{"formula": "orthorhombic Zr3In14Ru7O44", "sg": "C222", "xc": "ML-DFT (r2SCAN)", "cohesive energy with SOC [eV atom⁻¹]": 4.9}